Estimates for ideal, clean interfaces

Zr₃Si(100)/Si(100) junction
functional: estimated r2SCAN+rVV10
remark: this method failed a lab check: work of separation
work of separation: 3.66 J/m²